{"compound": "I-43d Sc4C3(110) on Fm-3m Na2Te(110)", "method": "ML-r²SCAN+rVV10", "remark": "this method failed a lab check", "work of separation W_sep [J/m²]": 1.15}
{"compound": "orthorhombic Na3MnRh3S8 (sodium manganese rhodium sulfide)", "space_group": "#46", "system": "manganese hopping between interstitial positions, ion charge: 1, path: the easiest", "method": "ML-HSE06 on a learned potential's paths", "migration barrier [eV]": 0.84}